Approximate values: calculated results with some random noise added.

The table lists the approximate r²SCAN energy to transfer the dopant from the In0.5Ga0.5P interior to the interface for the Sb-on-P substitutional defect at the interface of In0.5Al0.5P on (001)-oriented In0.5Ga0.5P (0.78×10¹⁴ per cm²) as 0.04 eV.
Our approximate PBE0 estimate of the (+2/0) defect level above the top of the valence band for the vacancy-boron pair (VN–BSi) in Si2N2O (Cmc21) (remark: B_Si–v_N(+2) can rearrange into a lower defect; B_Si–v_N can rearrange into a lower defect) is 1.38 eV.
Density functional theory with approximate r2SCAN+rVV10 puts the unrelaxed interfacial cleavage energy for ML SnS contacted by Ta (110) (remark: the sheet didn't stay whole) at about 5.1 J m⁻².
Turning to BAs (110) deposited on OsSi (110), the approximate r2SCAN+rVV10 with HSE06 band edges band offset VBM(BAs) − VBM(OsSi) amounts to about -0.8 eV.
For the band offset CBM(In0.125Al0.875As0.4375P0.5625) − CBM(GaAs) for GaAs/In0.125Al0.875As0.4375P0.5625 on GaAs(001), the approximate HSE06 + SOC value is -0.12 eV.
The approximate r2SCAN (VASP, relaxed) data give the E_seg relative to the bulk for B for Si in plane 5 (site 4, with 4 Si as neighbours) at a contact of amorphous Ti0.33Si0.67 on Si, sample 4 as 0.10 eV.
Approximate HSE06 predicts the binding energy of the complex (neutral defects, energy released on pairing) for the sulfur-magnesium pair (SC–MgSi) in 4H-SiC (P63mc) to be about 6.02 eV.
Checked the approximate r2SCAN+rVV10 with HSE06 band edges band offset VBM(MgGeAs2) − VBM(Ba2PdF6) for MgGeAs2 (001) deposited on Ba2PdF6 (100) and got 2.9 eV.
